Estimates, from a fitted model

compound | ML-estimated formation enthalpy [eV per atom]
LiRhI3Br is -0.72
Er2Cl5 is -2.44
Ge5O12Tl4 is -1.57
Ag12Sb4Se13 is -0.19
tetragonal platinum difluoride (space group P42/mnm) is -1.25
Ir3Sn4 is -0.31
PRh3 is -0.55
PAuBr6 is -0.34